# ML estimates for known or invented materials (not simulated directly)

Calculations on Rb vacancy in Fr2RbGa9Cl24 [P21/m] with an ML model of the study of a defect (r²SCAN+rVV10, against HSE06's band edges, with one trapped carrier's self-interaction removed) (remark: further charges may be stable) yield a defect's formation energy in mid-gap, under the growth that favours it of 0.25 eV.
With ML-r²SCAN+rVV10, we obtain for orthorhombic PrClF2 [Pnma, no. 62] an energy of formation of -3.84 eV per atom.
With ML-r²SCAN+rVV10, we obtain for Al0.67Ba0.16Si0.11Sr0.06O1.445 glass (remark: a learned potential made the glass) a density of 3.51 g/cm³.
Calculations on Ta5Fe10Ga4Ge [I4/m] with ML-r2SCAN meta-GGA yield an estimated band gap of 0.00 eV.
With ML-r²SCAN+rVV10, we obtain for Ge34In14Se19Te33 glass (remark: a learned potential made the glass) a Young's modulus of 29.8 GPa.
With ML-r²SCAN, quasi-harmonic to first order, we obtain for triclinic Sr4GeN4 [P-1, no. 2] a mean linear thermal expansion at 300 K by r2SCAN of 10.0 10⁻⁶/K.
With ML-r2SCAN meta-GGA, we obtain for the Ru3Al/amorphous ZrO2 interface (remark: a learned potential made the glass) a unrelaxed work of separation of 2.34 J/m².
With ML-r2SCAN meta-GGA, we obtain for amorphous Hf44Pb31Ge25 oxide (remark: a learned potential made the glass) a static dielectric constant of 16.8.